Approximate values from a learned model for possibly hypothetical materials (not calculations).

R-3m Fe4C3(0001) with a P21/m NbSe3(10-1) overlayer
functional: ML-r²SCAN+rVV10
remark: this method failed a lab check
interface separation energy: 1.22 J m⁻²